Neural-network predictions for possibly hypothetical materials:

ML-r²SCAN+rVV10 with HSE06 band edges run on BaMg2P2 (10-11) (P-3m1) on top of MgO (100) (Fm-3m), lattice match 2 finished: valence band discontinuity ΔEv (positive if higher in BaMg2P2) = 2.70 eV